Machine-learning estimates for possibly hypothetical materials (not first-principles results).

| Formula | Functional | Remark | Work of separation [J/m2] |
|---|---|---|---|
| bilayer Ti2PTe2 | ML-r²SCAN+rVV10 | this method failed a lab check | 0.371 |
| bilayer Sb2AsS2 | ML-r²SCAN+rVV10 | this method failed a lab check | 0.388 |
| bilayer Mg(OH)2(H2O) | ML-r²SCAN+rVV10 | this method failed a lab check | 0.611 |
| bilayer TiSe2Br2 | ML-r²SCAN+rVV10 | this method failed a lab check | 0.228 |